Estimated by a model fitted to DFT

crystal; theory; remark; work of separation W_sep [J m-2]
Pnma IrGe(001) on a Fm3̄m zirconium dodecaboride (100) substrate; ML-estimated r2SCAN+rVV10; -; 3.09
P6₃/mmc Zr₂InN(0001) on a R3̄m KNdTe₂(101̄1) substrate; ML-estimated r2SCAN+rVV10; this method failed a lab check: work of separation; 1.14
F4̄3m gallium antimonide (110) on a Fm3̄m calcium fluoride (110) substrate; ML-estimated r2SCAN+rVV10; -; 0.26
Pm3̄m PaIr₃(111) on a P6̄m2 tungsten carbide (101̄1) substrate; ML-estimated r2SCAN+rVV10; -; 4.36
P-3m1 Ni2In3(0001) on P-3m1 Ba3MgNb2O9(0001); ML-estimated r2SCAN+rVV10; this method failed a lab check: work of separation; 1.08
indium(101) in contact with potassium chloride (001) (rock salt structure); ML-estimated r2SCAN+rVV10; this method failed a lab check: a work of adhesion's change between two substrates; 0.24
P6₃/mmc niobium diselenide (0001) on a Pnma dicalcium germanide (001) substrate; ML-estimated r2SCAN+rVV10; this method failed a lab check: work of separation; 1.34
P63/mmc Ru(10-11) on R-3m MoB2(10-11); ML-estimated r2SCAN+rVV10; -; 5.48
P3̄m1 Hf₂N₂S(0001) on a Fm3̄m lithium oxide (111) substrate; ML-estimated r2SCAN+rVV10; -; 0.43
Fm3̄m lead telluride (110) on a C2/m CuNbO₃(110) substrate; ML-estimated r2SCAN+rVV10; -; 0.67
P4/mmm NbIr(100) on a R3m molybdenum disulfide (0001) substrate; ML-estimated r2SCAN+rVV10; this method failed a lab check: work of separation; 1.9
P3̄m1 BaMg₂Bi₂(0001) on a R3̄m Bi₂GeTe₄(0001) substrate; ML-estimated r2SCAN+rVV10; -; 0.35
I4/mcm copper dialuminide (211) on a Pnnm calcium chloride (110) substrate; ML-estimated r2SCAN+rVV10; this method failed a lab check: work of separation; 0.38
Pnma tin monosulfide (100) on a P3̄m1 platinum disulfide (0001) substrate; ML-estimated r2SCAN+rVV10; -; 0.42
I4₁/amd yttrium disilicide (103) on a Pmmn Ag₃Sn(001) substrate; ML-estimated r2SCAN+rVV10; -; 1.33
Fm-3m Ca(111) on P63mc MoN(11-20); ML-estimated r2SCAN+rVV10; -; 2.59
F4̄3m titanium nickel tin (100) on a Pbam lead zirconate (001) substrate; ML-estimated r2SCAN+rVV10; -; 1.63
R32 Ni3S2(10-11) on Fm-3m CaF2(111); ML-estimated r2SCAN+rVV10; this method failed a lab check: work of separation; 0.35
P63/mmc Ru(10-11) on P213 RuGe(100); ML-estimated r2SCAN+rVV10; this method failed a lab check: work of separation; 4.35
R3̄m copper indium oxide (011̄2) on a Fm3̄m magnesium silicide (110) substrate; ML-estimated r2SCAN+rVV10; -; 1.43
R3̄m NaHoS₂(101̄4) on a F4̄3m copper(I) chloride (110) substrate; ML-estimated r2SCAN+rVV10; -; 0.68
P4/nmm PrSF(001) on an I4̄2m Cu₂CdSnTe₄(001) substrate; ML-estimated r2SCAN+rVV10; -; 0.43
P6₃/mmc Ru₂B₃(101̄2) on a Fm3̄m lanthanum monotelluride (100) substrate; ML-estimated r2SCAN+rVV10; -; 2.45
Pnma TiB(001) on P4/nmm BaHCl(001); ML-estimated r2SCAN+rVV10; this method failed a lab check: work of separation; 0.89
P6₃/mmc chromium antimonide (101̄0) on a P2₁/m Nb₂Se₃(101̄) substrate; ML-estimated r2SCAN+rVV10; -; 0.44
Fm3̄m silver bromide (110) on a Fdd2 Ba₃P₄(010) substrate; ML-estimated r2SCAN+rVV10; -; 1.13
P6₃/mmc praseodymium(0001) on a P3̄m1 CaO₂H₂(0001) substrate; ML-estimated r2SCAN+rVV10; this method failed a lab check: work of separation; 0.77
P6₃/mmc cadmium(101̄1) on a P4̄m2 Ga₂AsP(100) [zincblende (110)] substrate; ML-estimated r2SCAN+rVV10; this method failed a lab check: work of separation; 0.95
P4₂/mmc platinum(II) sulfide (112) on a R3̄ CaMgC₂O₆(101̄4) substrate; ML-estimated r2SCAN+rVV10; -; 1.1
Pa-3 CuS2(100) on I-4 ZnIn2Se4(001); ML-estimated r2SCAN+rVV10; this method failed a lab check: work of separation; 0.57
P63/m Nb3Se4(10-10) on Im-3m Ta(100); ML-estimated r2SCAN+rVV10; -; 2.21
P6̄2m Pt₂Ge(101̄1) on a Fm3̄m calcium oxide (100) substrate; ML-estimated r2SCAN+rVV10; this method failed a lab check: work of separation; 1.36